Properties predicted by machine learning for real and hypothetical materials (not calculations)

tetragonal MnNbAlFe₃ [P4/nmm, no. 129] by ML-r2SCAN -> energy of cohesion 4.6 eV atom⁻¹
hexagonal Mg₈Nb₄₈Zn₇Pt [P6̄c2, no. 188] by ML-r2SCAN -> energy of cohesion 5.2 eV atom⁻¹
tetragonal Nd₂Pd₃ZnSb₄ [P4̄m2, no. 115] by ML-r2SCAN -> energy of cohesion 4.0 eV atom⁻¹
Sc6Ti3FeNi2B6 [Pm-3m] by ML-r2SCAN -> energy of cohesion 5.5 eV atom⁻¹
monoclinic AlNbO₄ [P2/c, no. 13] by ML-r2SCAN -> energy of cohesion 6.7 eV atom⁻¹
monoclinic Mg₃MnS₄ [P2/c, no. 13] by ML-r2SCAN -> energy of cohesion 4.0 eV atom⁻¹
FeZnRuBe2 [I-4m2] by ML-r2SCAN -> energy of cohesion 4.1 eV atom⁻¹
monoclinic La(CN₂)Br [P2₁/m, no. 11] by ML-r2SCAN -> energy of cohesion 5.8 eV atom⁻¹
trigonal Pt₃Te₂ [P3̄m1, no. 164] by ML-r2SCAN -> energy of cohesion 4.6 eV atom⁻¹
monoclinic Nb₂AlAuO₈ [C2/c, no. 15] by ML-r²SCAN+rVV10 -> energy of cohesion 6.1 eV atom⁻¹
tetragonal Ti₂AlAg₄Mo₁₄Au₃ [P4̄m2, no. 115] by ML-r2SCAN -> energy of cohesion 4.8 eV atom⁻¹
orthorhombic Na₃Lu₄Ni₈AgO₁₆ [P2₁2₁2₁, no. 19] by ML-r2SCAN -> energy of cohesion 5.3 eV atom⁻¹